Machine-learning estimates, not calculations

compound & method & separation work [J/m²] \\
\hline
RbNdS$_{2}$(10$\bar{1}$4) [R$\bar{3}$m]/CuInTe$_{2}$(110) [I$\bar{4}$2d] & ML-predicted r²SCAN+rVV10 & 0.44 \\
I41/a CaWO4(001) on Cmc21 K2Se3(010) & ML-predicted r²SCAN+rVV10 & 0.51 \\